Rough figures, taken from calculations and perturbed at random.

In the approximate r2SCAN meta-GGA description of substitutional Sn on Ge or Si sites at the Si$_{0.5}$Ge$_{0.5}$/Si(110) interface (2D concentration of 1.19×10¹⁴ atoms per cm²) (remark: the alloy is an ordered stand-in), the interface segregation energy with respect to a bulk-like site in Si$_{0.5}$Ge$_{0.5}$ is about 0.00 eV.
The segregation energy relative to bulk germanium for Zn in place of Ge or Si at the interface of Ge on Si(001) (1.69×10¹⁴ per cm²), according to approximate r2SCAN meta-GGA, is about 0.15 eV.
The approximate r2SCAN meta-GGA value of the interface segregation energy with respect to a bulk-like site in GaAs for the In$_{0.25}$Ga$_{0.75}$As/GaAs(001) heterojunction with an interfacial O_As defect (2D concentration of 1.56×10¹⁴ atoms per cm²) is -0.27 eV.
System: B_Al or B_Ga at the AlAs/GaAs(001) interface (2D concentration of 0.78×10¹⁴ atoms per cm²); functional: approximate r2SCAN meta-GGA; interface segregation energy with respect to a bulk-like site in AlAs: about -0.13 eV.
As for substitutional Tl on Ge or Si sites at the Si$_{0.5}$Ge$_{0.5}$/Si(110) interface (2D concentration of 0.6×10¹⁴ atoms per cm²) (remark: the alloy is an ordered stand-in), the interface segregation energy with respect to a bulk-like site in Si$_{0.5}$Ge$_{0.5}$ with approximate r2SCAN meta-GGA comes out at 0.03 eV.
Note that the approximate r2SCAN meta-GGA segregation energy relative to bulk silicon for Na as an interstitial at the interface of Ge on Si(001) (1.69×10¹⁴ per cm²) is -0.2 eV.
If you need the interface segregation energy with respect to a bulk-like site in In$_{0.5}$Al$_{0.5}$As for the In$_{0.5}$Al$_{0.5}$As/In$_{0.5}$Ga$_{0.5}$As(001) heterojunction with an interfacial Sb_As defect (2D concentration of 1.44×10¹⁴ atoms per cm²), approximate HSE06 hybrid DFT gives -0.16 eV.
According to approximate r2SCAN meta-GGA, the interface segregation energy with respect to a bulk-like site in In$_{0.5}$Al$_{0.5}$As for Bi in place of As or P at the interface of In0.5Al0.5As on InP(001) (1.43×10¹⁴ per cm²) equals -0.03 eV.
Approximate HSE06 hybrid DFT interface segregation energy with respect to a bulk-like site in AlAs for Si_Al or Si_Ga at the AlAs/GaAs(001) interface (2D concentration of 1.56×10¹⁴ atoms per cm²): about 0.04 eV.
For the In$_{0.25}$Ga$_{0.75}$As/GaAs(001) heterojunction with an interfacial P_As defect (2D concentration of 1.56×10¹⁴ atoms per cm²), the interface segregation energy with respect to a bulk-like site in In$_{0.25}$Ga$_{0.75}$As at the approximate HSE06 hybrid DFT level of theory is 0.00 eV.
If approximate r2SCAN meta-GGA is used for Ga in place of Al or In at the interface of In0.5Al0.5As on InP(001) (0.72×10¹⁴ per cm²), the resulting interface segregation energy with respect to a bulk-like site in In$_{0.5}$Al$_{0.5}$As is -0.12 eV.
For the segregation energy relative to bulk germanium of Tl in place of Ge at the interface of GaAs on Ge(001) (0.78×10¹⁴ per cm²), approximate r2SCAN meta-GGA yields about -0.59 eV.
Entry for the Ge/Si$_{0.25}$Ge$_{0.75}$(001) heterojunction with an interfacial Ge or Si atom replaced by Sn (2D concentration of 0.79×10¹⁴ atoms per cm²) (remark: the alloy is an ordered stand-in): approximate r2SCAN meta-GGA interface segregation energy with respect to a bulk-like site in Si$_{0.25}$Ge$_{0.75}$ = 0.01 eV.
With approximate r2SCAN meta-GGA, the segregation energy relative to bulk silicon for substitutional Te on Ge or Si sites at the Si$_{0.5}$Ge$_{0.5}$/Si(110) interface (2D concentration of 0.6×10¹⁴ atoms per cm²) (remark: the alloy is an ordered stand-in) is -0.03 eV.
The table lists the approximate r2SCAN meta-GGA interface segregation energy with respect to a bulk-like site in In$_{0.5}$Ga$_{0.5}$P for Mg substituting for Al, Ga or In at the In$_{0.5}$Al$_{0.5}$P/In$_{0.5}$Ga$_{0.5}$P(001) interface (2D concentration of 0.78×10¹⁴ atoms per cm²) as about 0.07 eV.
Approximate r2SCAN meta-GGA interface segregation energy with respect to a bulk-like site in In$_{0.5}$Ga$_{0.5}$As for Zn in place of Al, Ga or In at the interface of In0.5Al0.5As on In0.5Ga0.5As(001) (1.44×10¹⁴ per cm²): about 0.0 eV.
Entry for the fluorine interstitial at the interface between Al$_{0.5}$Ga$_{0.5}$As and the GaAs(001) substrate (2D concentration of 0.78×10¹⁴ atoms per cm²): approximate r2SCAN meta-GGA interface segregation energy with respect to a bulk-like site in Al$_{0.5}$Ga$_{0.5}$As = about 0.0 eV.
Property: segregation energy relative to bulk silicon; system: As in place of Ge or Si at the interface of Si0.5Ge0.5 on Si(001) (1.69×10¹⁴ per cm²) (remark: the alloy is an ordered stand-in); approximate HSE06 hybrid DFT value: 0.01 eV.
